ML estimates for materials that may not exist (not first-principles results).

[ML-r2SCAN] Ba3(AsO4)2 in R-3m: high-frequency dielectric constant ε∞ = 3.31
[ML-r2SCANh] Fe2SnHgAs2P4 in No. 144: high-frequency dielectric constant ε∞ = 19.3
[ML-HSE06] Li4Mg2SiSe2 in No. 164: high-frequency dielectric constant ε∞ = 6.53
[ML-HSE06] AgHf2(AsO4)3 in No. 1: high-frequency dielectric constant ε∞ = 3.04
[ML-r2SCAN] Mg3TeO6 (magnesium orthotellurate) in No. 148: high-frequency dielectric constant ε∞ = 3.12
[ML-HSE06] FeNbO4 (iron(III) niobate) in No. 13: high-frequency dielectric constant ε∞ = 5.62
[ML-r2SCAN] Rb2CoTe2As5 in P3m1: r2SCAN high-frequency relative permittivity = 10.1
[ML-HSE06] Sr2V3CuSi4O18 in P-1: high-frequency dielectric constant ε∞ = 3.34
[ML-r2SCAN] TlGa2ScO6 in C2/c: r2SCAN high-frequency relative permittivity = 4.44
[ML-r2SCAN] Y2In4W6Se21 in No. 14: high-frequency dielectric constant ε∞ = 9.8
[ML-r2SCAN] Ba3Sr4O7 in No. 166: r2SCAN high-frequency relative permittivity = 3.68
[ML-HSE06] La2Mg4Mn2O9 in No. 2: high-frequency dielectric constant ε∞ = 3.86
[ML-HSE06] CsGe4Se9S5 in No. 205: high-frequency dielectric constant ε∞ = 5.10
[ML-HSE06] Sn2SiO4 in No. 7: high-frequency dielectric constant ε∞ = 4.29
[ML-r2SCAN] BaCu2S2 in No. 141: high-frequency dielectric constant ε∞ = 5.70
[ML-r2SCAN+U and HSE06] Ca7P16WO35 in No. 157: high-frequency dielectric constant ε∞ = 2.92
[ML-PBE0] Na3Sr2SbO6 in No. 70: high-frequency dielectric constant ε∞ = 2.96
[ML-r2SCAN and r2SCAN+rVV10] CuAlTe2 in P21/c: high-frequency dielectric constant ε∞ = 8.4
[ML-r2SCAN] Na3NbO4 in I-43m: r2SCAN high-frequency relative permittivity = 3.25
[ML-HSE06, on the structure from r2SCAN] Rb4Hf5O12 in No. 164: HSE06 electronic dielectric constant = 3.53
[ML-r2SCAN and HSE06] Ca2Gd2NbCrO10 in No. 113: high-frequency dielectric constant ε∞ = 4.09
[ML-r2SCAN] CaMnSiS4 in No. 31: r2SCAN high-frequency relative permittivity = 5.04
[ML-r2SCANh] NaFeTeO5 in No. 15: high-frequency dielectric constant ε∞ = 3.58
[ML-r2SCAN and PBEsol+U] MgScON in No. 65: high-frequency dielectric constant ε∞ = 6.15